ML estimates for possibly hypothetical materials (not calculations):

Crystal  Symmetry  Functional  Remark  top zone-centre optical mode [cm⁻¹]
As2O5  P4/n  ML-r2SCAN+U  without LO-TO splitting  986
orthorhombic AcLaBi$_4$O$_9$  Pbcm  ML-r2SCAN  without LO-TO splitting  627
orthorhombic CaV$_2$O$_5$  Pmmn  ML-r2SCAN  without LO-TO splitting  961
orthorhombic ordered Mg$_{1.5}$Zn$_{0.5}$TaMn$_2$Sb$_3$O$_{16}$  C222  ML-r2SCAN+U  without LO-TO splitting  834
orthorhombic Sr$_2$Pd$_2$Sn  Fdd2  ML-r2SCAN  without LO-TO splitting  179
rhombohedral La$_6$O$_8$Se  R-3  ML-r2SCAN  without LO-TO splitting  497
monoclinic Cu$_2$CaO$_4$  P2/m  ML-r2SCAN  without LO-TO splitting  694
orthorhombic RuBiP  Pmn2$_1$  ML-r2SCAN  without LO-TO splitting  404
rhombohedral Ba$_2$Ra$_2$RuO$_6$  R-3c  ML-r2SCAN  without LO-TO splitting  571
Ba3Mg3TiO8  Fm-3m  ML-r2SCAN  without LO-TO splitting  644
cubic Lu$_2$BaS$_4$  Fd-3m  ML-r2SCAN  without LO-TO splitting  329
monoclinic BaScHfSbS$_6$  Pc  ML-HSEsol  without LO-TO splitting  381